{"formula": "F-43m AlAs(100) on R-3m RbTmO2(0001), fit 2", "xc": "ML-r²SCAN+rVV10 with HSE06 band edges", "remark": "4f levels left out", "valence band step from RbTmO2 to AlAs [eV]": -0.80}
{"formula": "cubic Li3Sb (100)/tetragonal GeO2 (110) stack", "xc": "ML-r²SCAN+rVV10 with HSE06 band edges", "valence band step from GeO2 to Li3Sb [eV]": 3.81}